Zn4Pt2Sr [P4_2/mnm, tetragonal]; ML-r2SCAN meta-GGA; elastic constant (C66) 32.8 GPa
Ag2RuTi2 [Cmcm, orthorhombic]; ML-r2SCAN meta-GGA; elastic constant (C66) 54.9 GPa
SnHgLi2Se4 [Pmn2_1, orthorhombic]; ML-r²SCAN+rVV10 and r²SCAN; elastic constant (C66) 11.8 GPa
Ga3Y3Si [Imm2, orthorhombic]; ML-r2SCAN meta-GGA; elastic constant (C66) 75.6 GPa